{"compound": "hexagonal SrY2O6", "space_group": "P6_3/mcm", "system": "temperature: 300 K", "method": "ML-r2SCAN", "isotopically pure κph [W m-1 K-1]": 6.0}
{"compound": "chalcopyrite magnesium germanium diphosphide", "system": "antisite Ge on the Mg sublattice, in the growth limit that most favours this defect", "method": "ML-r2SCAN+rVV10 with HSE06 band edges", "remark": "further charges may be stable", "formation energy with the Fermi level at midgap [eV]": 1.22}
{"compound": "AlN", "space_group": "P63mc", "system": "Si on Al's site", "method": "ML-r2SCAN with HSE06 band edges", "remark": "further charges may be stable", "(0/-1) level relative to the valence band maximum [eV]": 5.35}
{"compound": "cubic Ru4GeSi3", "space_group": "Im-3m", "method": "ML-PBEsol", "shear modulus of elasticity [GPa]": 106}
{"compound": "stack with a mixed oxide of boron (75%) and lutetium (25%) between amorphous SiO2 and amorphous HfO2", "method": "ML-r2SCAN", "remark": "a learned potential made the glass; this method failed a lab check; the HfO2 is largely crystalline", "Vth shift [V]": -0.185}
{"compound": "Pd3Ta on an amorphous HfSiO4 substrate, with 7 interfacial O atoms per nm²", "method": "ML-r2SCAN", "remark": "a learned potential made the glass; this method failed a lab check", "EWF [eV]": 5.60}
{"compound": "monoclinic Y4BeSi3", "space_group": "Pm", "method": "ML-LDA", "heat of formation [eV per atom]": -0.74}
{"compound": "cubic BaEuS2", "space_group": "P-43m", "method": "ML-r2SCAN+rVV10", "effective mass of a hole (m*h) [m_0]": 12.7}
{"compound": "rhombohedral Ni2ZnB3", "space_group": "R3m", "method": "ML-r2SCAN", "heat of formation [eV per atom]": -0.07}
{"compound": "tetragonal YAmV2O8", "space_group": "I-4m2", "method": "ML-HSE06, on the structure from r2SCAN", "ε∞ (HSE06)": 3.98}
{"compound": "orthorhombic Ca2Y2O5", "space_group": "Fmmm", "system": "antisite Ca on the Y sublattice", "method": "ML-HSE06", "remark": "further charges may be stable", "(0/-1) level relative to the valence band maximum [eV]": 0.63}
{"compound": "rhombohedral AgCdTe2", "space_group": "R-3m", "method": "ML-r2SCAN+rVV10", "bulk modulus B0 [GPa]": 63}
{"compound": "cubic VAlCu4", "space_group": "F-43m", "method": "ML-r2SCAN", "estimated energy gap [eV]": 0.00}
{"compound": "amorphous La-Si-O (cation ratio La:Si = 72:28)", "method": "ML-HSE06", "remark": "a learned potential made the glass", "estimated band gap including tail states [eV]": 5.27}
{"compound": "amorphous Al-Ta-La-Si-O (cation ratio Al:Ta:La:Si = 36:36:22:6)", "method": "an ML model of a learned potential", "mass density (ρ) [g cm⁻³]": 5.79}
{"compound": "orthorhombic LiMgSbO4", "space_group": "Imma", "method": "ML-HSE06", "estimated energy gap [eV]": 4.60}
{"compound": "amorphous Al-B-Si-O (cation ratio Al:B:Si = 48:34:18)", "method": "ML-r2SCAN with HSE06's shift", "remark": "a learned potential made the glass; this method failed a lab check", "estimated optical gap E_opt from Tauc extrapolation [eV]": 6.63}
{"compound": "trigonal Sr3Mg2Cu2As4", "space_group": "P-3m1", "system": "Fe dopant on a Mg site, in the growth limit that most favours this defect", "method": "ML-r2SCAN with HSE06 band edges", "remark": "further charges may be stable", "formation energy with the Fermi level at midgap [eV]": 0.55}
{"compound": "orthorhombic Dy(TeO3)Cl(001) slab", "space_group": "Pnma", "system": "from the bulk band edges", "method": "ML-HSE06", "remark": "4f levels left out", "ionization energy [eV]": 7.87}
{"compound": "SiGe (93.75% Ge)/InAsP (81.25% P) heterojunction, (001) orientation, at the in-plane lattice constant of InP", "method": "ML-HSE06+SOC", "remark": "this method failed a lab check", "conduction-band offset (InAs0.1875P0.8125 minus Si0.0625Ge0.9375) [eV]": 0.08}
{"compound": "Zr6FeTi", "space_group": "Amm2", "method": "ML-r2SCAN", "shear modulus of elasticity [GPa]": 35.2}
{"compound": "orthorhombic Ca5Ga6O14", "space_group": "Cmc2_1", "system": "H in an interstitial position, in the growth limit that most favours this defect", "method": "ML-r2SCAN with HSE06 band edges", "remark": "further charges may be stable", "formation energy with the Fermi level at midgap [eV]": 0.12}
{"compound": "monolayer PtS2 on VN(100)", "method": "ML-r2SCAN+rVV10", "unrelaxed W_sep [J m-2]": 0.95}
{"compound": "Ba21Sr3Sn24N32", "space_group": "Cmmm", "method": "ML-r2SCAN", "bulk resistivity at room temperature [μΩ cm]": 82}
{"compound": "tetragonal aluminium orthovanadate(100) slab", "space_group": "I4_1md", "method": "ML-r2SCAN+rVV10", "ionization energy [eV]": 7.66}
{"compound": "tetragonal Ba2Sc8ZrPd8Sb9Te2", "space_group": "I-4m2", "method": "ML-PBEsol", "bulk modulus B0 [GPa]": 85}
{"compound": "tetragonal Ba2RhCu3Sb4", "space_group": "P-4m2", "method": "ML-r2SCAN", "ωp [eV]": 3.93}
{"compound": "tetragonal CaLa2O4", "space_group": "P-42_1c", "method": "ML-G0W0 with spin-orbit coupling", "estimated energy gap [eV]": 5.47}
{"compound": "In0.0625Al0.625Ga0.3125As0.8125P0.1875/ZnCdSe (31.25% Zn) heterojunction, (110) orientation, at the in-plane lattice constant of GaAs", "method": "ML-HSE06+SOC", "remark": "this method failed a lab check", "conduction-band offset (Zn0.3125Cd0.6875Se minus In0.0625Al0.625Ga0.3125As0.8125P0.1875) [eV]": -0.75}
{"compound": "SiC (10−10) (4H type)/Mo (110) interface", "method": "ML-r2SCAN+rVV10", "remark": "this method failed a lab check", "ideal work of separation (W_sep) [J m-2]": 4.08}
{"compound": "fcc Pd (111)/monoclinic HfO2 (10-1) interface", "method": "ML-r2SCAN+rVV10", "remark": "this method failed a lab check", "separation work [J m-2]": 1.50}
{"compound": "carbon dioxide-V(101) slab", "method": "ML-r2SCAN", "ionization energy [eV]": 9.22}